At the ML-r²SCAN level, RbSr₄(BO₃)₃ in Ama2 shows a shear modulus G of 43.0 GPa. At the ML-r²SCAN level, intermetallic SrMg₃Ga in P2₁/m shows a compression modulus of 34.1 GPa. At the ML-r²SCAN level, an isolated Y solute atom in Au in Fm-3m shows a solution energy relative to the elemental solute of -2.72 eV. According to ML-r2SCAN+rVV10 with HSE06 band edges, the rhombohedral trifluoride-structured AlF₃(11−20)/Cu(001) interface has an n-type Schottky barrier height of 1.65 eV.